Approximate values from a learned model for possibly hypothetical materials

Calculations on RbMn(SO₄)₂ (P1̄, no. 2) with ML-r2SCAN+SOC yield a spin-splitting parameter α of the valence band of 0.0000 eV Å.
With ML-r2SCAN+SOC, we obtain for H₃₀C₂₁S₆NO₃F (P1̄, no. 2) a spin-splitting parameter α of the valence band of 0.0000 eV Å.
With ML-r2SCAN+SOC, we obtain for HfSO₅ (C2/c, no. 15) a spin-splitting parameter α of the valence band of 0.0000 eV Å.
With ML-r2SCAN+SOC, we obtain for RaSr₃Li₁₆Cl₂₄ (P1̄, no. 2) a spin-splitting parameter α of the valence band of 0.0000 eV Å.
With ML-r2SCAN+SOC, we obtain for CsNpWO₆ (Imma, no. 74) a spin-splitting parameter α of the valence band of 0.0000 eV Å.
With ML-r2SCAN+SOC, we obtain for RbNa3SnO4 (I41/a) a spin-splitting parameter α of the valence band of 0.0000 eV Å.
Calculations on BiBaVO₅ (I4̄, no. 82) with ML-r2SCAN+SOC yield a spin-splitting parameter α of the valence band of 0.1154 eV Å.
With ML-r2SCAN+SOC, we obtain for orthoboric acid (H₃BO₃) (P1̄, no. 2) a spin-splitting parameter α of the valence band of 0.0000 eV Å.
Calculations on C₂₈H₂₆S₄O₆ (P1̄, no. 2) with ML-r2SCAN+SOC yield a spin-splitting parameter α of the valence band of 0.0000 eV Å.
Calculations on KS₂BrO₈ (C2/m, no. 12) with ML-r2SCAN+SOC yield a spin-splitting parameter α of the valence band of 0.0000 eV Å.
Calculations on Ba₅V₃O₁₂Br (P6₃/m, no. 176) with ML-r2SCAN+SOC yield a spin-splitting parameter α of the valence band of 0.0000 eV Å.
With ML-r2SCAN+SOC, we obtain for ZnZr2F10 (C2/c) a spin-splitting parameter α of the valence band of 0.0000 eV Å.
Calculations on K2Fe2TiO6 (C2221) with ML-r2SCAN+SOC yield a spin-splitting parameter α of the valence band of 0.0614 eV Å.
Calculations on NbOIF₂ (P2₁, no. 4) with ML-r2SCAN+SOC yield a spin-splitting parameter α of the valence band of 0.2668 eV Å.
With ML-r2SCAN+SOC, we obtain for ordered Cs₀.₅Rb₂.₅HfCdBr₂Cl₇ (I4/mmm, no. 139) a spin-splitting parameter α of the valence band of 0.0000 eV Å.
With ML-r2SCAN+SOC, we obtain for KNa6Sc2Br12Cl (P21/c) a spin-splitting parameter α of the valence band of 0.0000 eV Å.
With ML-r2SCAN+SOC, we obtain for BaSr3Mn2Se2O14 (P-1) a spin-splitting parameter α of the valence band of 0.0000 eV Å.
Calculations on Cs₅AuBi₂ (R3̄m, no. 166) with ML-r2SCAN+SOC yield a spin-splitting parameter α of the valence band of 0.0000 eV Å.
With ML-r2SCAN+SOC, we obtain for Zn₃O₂S (P1, no. 1) a spin-splitting parameter α of the valence band of 0.0805 eV Å.
Calculations on CuHg₂AlS₄ (Pmn2₁, no. 31) with ML-r2SCAN+SOC yield a spin-splitting parameter α of the valence band of 0.1117 eV Å.
With ML-r2SCAN+SOC, we obtain for Ba₂CeO₄ (Pbam, no. 55) a spin-splitting parameter α of the valence band of 0.0000 eV Å.
With ML-r2SCAN+SOC, we obtain for LiCu₂PSe₄ (I4̄2m, no. 121) a spin-splitting parameter α of the valence band of 0.1100 eV Å.
Calculations on KLiPbF₆ (P3̄1c, no. 163) with ML-r2SCAN+SOC yield a spin-splitting parameter α of the valence band of 0.0000 eV Å.
With ML-r2SCAN+SOC, we obtain for K₂ThSi₂O₆ (C2/m, no. 12) a spin-splitting parameter α of the valence band of 0.0000 eV Å.
With ML-r2SCAN+SOC, we obtain for ordered ZnSnAs₀.₅P₁.₅ (C2, no. 5) a spin-splitting parameter α of the valence band of 0.2809 eV Å.
With ML-r2SCAN+SOC, we obtain for SrH₁₇C₁₂I₄ (P2₁/c, no. 14) a spin-splitting parameter α of the valence band of 0.0000 eV Å.
Calculations on AgCuHgSiTe4 (I-4) with ML-r2SCAN+SOC yield a spin-splitting parameter α of the valence band of 0.3833 eV Å.
Calculations on RbCa(NH₂)₃ (C2/c, no. 15) with ML-r2SCAN+SOC yield a spin-splitting parameter α of the valence band of 0.0000 eV Å.
With ML-r2SCAN+SOC, we obtain for CaAg₂(CO₃)₂ (R3̄, no. 148) a spin-splitting parameter α of the valence band of 0.0000 eV Å.
Calculations on RbAg₂Br₃ (Pmmn, no. 59) with ML-r2SCAN+SOC yield a spin-splitting parameter α of the valence band of 0.0000 eV Å.
With ML-r2SCAN+SOC, we obtain for C₆H₁₅BaF₆N₃P (P1̄, no. 2) a spin-splitting parameter α of the valence band of 0.0000 eV Å.
Calculations on PtBiO(AsO₄) (C2/m, no. 12) with ML-r2SCAN+SOC yield a spin-splitting parameter α of the valence band of 0.0000 eV Å.